Machine-learning estimates, not calculations

formula & theory & remark & result \\
\hline
monoclinic TaSb2(20-1)/cubic Laves phase HfMo2(110) & estimated r2SCAN+rVV10 & - & ideal work of separation (W_sep) 3.06 J m⁻² \\
L12 ScRh3(110)/monoclinic Pt3Si(11-1) & estimated r2SCAN+rVV10 & - & ideal work of separation (W_sep) 3.83 J m⁻² \\
Re(0001) bonded to Si2N2O(010) & estimated r2SCAN+rVV10 & this method failed its lab check & separation work 2.57 J m⁻² \\
P-31m Ta2N(10-10) on I4/mmm MoSi2(001) & estimated r2SCAN+rVV10 & - & ideal work of separation (W_sep) 4.05 J m⁻² \\
cubic VH2(111)/cubic ZnS(110) & estimated r2SCAN+rVV10 & this method failed a lab check: work of separation & ideal work of separation (W_sep) 0.69 J m⁻² \\
Pmmn RuB2(001) on I4/mmm Sr4P2O(001) & estimated r2SCAN+rVV10 & this method failed a lab check: work of separation & ideal work of separation (W_sep) 2.41 J m⁻² \\
cubic BaMoO3(111)/monoclinic NbSb2(10-1) & estimated r2SCAN+rVV10 & - & ideal work of separation (W_sep) 2.44 J m⁻² \\
orthorhombic Nb2B3(010)/tetragonal ZrH2(101) & estimated r2SCAN+rVV10 & - & ideal work of separation (W_sep) 3.35 J m⁻² \\
hexagonal Pd2Ge(10-10)/cubic TmAu(110) & estimated r2SCAN+rVV10 & - & ideal work of separation (W_sep) 3 J m⁻² \\
monoclinic Ni3Sn4(20-1)/TaN(10-11) (P-6m2) & estimated r2SCAN+rVV10 & - & ideal work of separation (W_sep) 3.5 J m⁻² \\
antifluorite Na2Te(110)/B1 KI(110) & estimated r2SCAN+rVV10 & - & ideal work of separation (W_sep) 0.46 J m⁻² \\
rock-salt PaAs(100)/cubic TiW(100) [bcc (100)] & estimated r2SCAN+rVV10 & - & ideal work of separation (W_sep) 2.7 J m⁻² \\
monoclinic Nb2Se(001)/body-centered tetragonal In(101) & estimated r2SCAN+rVV10 & - & ideal work of separation (W_sep) 1.08 J m⁻² \\
cubic NaBr(100)/rhombohedral RbTbSe2(10-11) & estimated r2SCAN+rVV10 & - & ideal work of separation (W_sep) 0.26 J m⁻² \\
P63/mmc NiSb(10-11) on Fm-3m LuS(100) & estimated r2SCAN+rVV10 & - & ideal work of separation (W_sep) 2.13 J m⁻² \\
monoclinic LaTaO4(100)/cubic CsPbCl3(110) & estimated r2SCAN+rVV10 & - & ideal work of separation (W_sep) 0.67 J m⁻² \\
P63/mmc InSe(0001) on P63mc GaN(10-10) & estimated r2SCAN+rVV10 & - & ideal work of separation (W_sep) 0.36 J m⁻² \\
NaCl-type ErAs(100)/cubic Pd13Te3(100) & estimated r2SCAN+rVV10 & - & ideal work of separation (W_sep) 2.19 J m⁻² \\
tetragonal ScVO4(100)/cubic RuSi(110) & estimated r2SCAN+rVV10 & - & ideal work of separation (W_sep) 0.85 J m⁻² \\
I-42m Cu2CdGeTe4(001) on P4mm BaTiO3(100) & estimated r2SCAN+rVV10 & - & ideal work of separation (W_sep) 0.5 J m⁻² \\
fcc Cu(100)/stannite Cu2CdGeTe4(001) & estimated r2SCAN+rVV10 & this method failed a lab check: work of separation & ideal work of separation (W_sep) 1.55 J m⁻² \\
δ-Ni2Si(100)/cubic Nb3Ge(100) & estimated r2SCAN+rVV10 & - & ideal work of separation (W_sep) 4.67 J m⁻² \\
fcc Pt(111)/trigonal Sm2O2S(0001) & estimated r2SCAN+rVV10 & this method failed a lab check: work of separation & ideal work of separation (W_sep) 1.58 J m⁻² \\
CrB-type TaB(010)/orthorhombic CaBr2(110) & estimated r2SCAN+rVV10 & this method failed a lab check: work of separation & ideal work of separation (W_sep) 0.81 J m⁻² \\
Os(0001) bonded to NaF(001) & estimated r2SCAN+rVV10 & this method failed a lab check: a work of adhesion's change between two substrates & separation work 0.48 J m⁻² \\
TiAl(101) bonded to Si-terminated V3Si(111) & estimated r2SCAN+rVV10 & this method has passed no lab check, and failed one on pairs that react & separation work 3.5 J m⁻² \\
TiO2(101) (I41/amd)/orthorhombic BaI2(001) & estimated r2SCAN+rVV10 & - & ideal work of separation (W_sep) 0.37 J m⁻² \\
orthorhombic YSi(010)/hexagonal PtSn(10-10) & estimated r2SCAN+rVV10 & - & ideal work of separation (W_sep) 1.8 J m⁻² \\
Im-3m Li(110) on P-6m2 MoP(10-11) & estimated r2SCAN+rVV10 & - & ideal work of separation (W_sep) 2.26 J m⁻² \\
hexagonal WSe2(0001)/CaFe2O4-type SrIn2O4(100) & estimated r2SCAN+rVV10 & - & ideal work of separation (W_sep) 0.42 J m⁻² \\
Ce(111) bonded to TiAl-terminated Ti3AlC(001) & estimated r2SCAN+rVV10 & this method has passed no lab check, and failed one on pairs that react & separation work 2.56 J m⁻² \\
rhombohedral RbTmS2(10-14)/orthorhombic BaPbO3(121) & estimated r2SCAN+rVV10 & - & ideal work of separation (W_sep) 0.89 J m⁻² \\